Machine-learning estimates, not calculations

Formula  Method  Work of separation per unit area [J/m^2]
I41/a HfGeO4(001) on P63mc CdS(11-20)  ML-predicted r2SCAN+rVV10  0.79